Properties predicted by machine learning for materials that may not exist

We ran ML-DFT (r2SCAN) on a neutral vacancy on the O sublattice in RuBa4O6 in R-3c, #167 (O-rich) and found that its formation energy is 4.71 eV.